According to ML-DFT-r2SCAN, Dy6P2Se3S (Imm2) has a bulk modulus B0 of 89 GPa.
At the ML-r2SCAN+U level, Rb2GeO4 (Pnma) shows a bulk modulus B0 of 32.0 GPa.
According to ML-r2SCAN+rVV10, C2H6O6Zn (P21/c) has a bulk modulus B0 of 30.3 GPa.
According to ML-DFT-r2SCAN, orthorhombic Au2PdHf (Fmmm) has a bulk modulus B0 of 172 GPa.
At the ML-r2SCAN+rVV10 level, monoclinic ordered Zn0.5Cd0.5B2O4 (P21/c) shows a bulk modulus B0 of 156 GPa.
According to ML-r2SCAN+rVV10, monoclinic Sr3As2 (C2/m) has a bulk modulus B0 of 34.4 GPa.
At the ML-DFT-r2SCAN level, orthorhombic Th4Co16NiIr3 (Pmmm) shows a bulk modulus B0 of 165 GPa.
At the ML-r2SCAN+U level, rhombohedral CoFe2RuO6 (R3) shows a bulk modulus B0 of 204 GPa.
According to ML-r2SCAN+rVV10, cubic Ga8Sb7N (F-43m) has a bulk modulus B0 of 59 GPa.
According to ML-DFT-r2SCAN, hexagonal TaNb2AlS6 (P63/mcm) has a bulk modulus B0 of 102 GPa.
According to ML-DFT-r2SCAN, orthorhombic Sr2Zn5Si (Cmcm) has a bulk modulus B0 of 53 GPa.
According to ML-DFT-r2SCAN, Cu5Te4 (P-3m1) has a bulk modulus B0 of 43.4 GPa.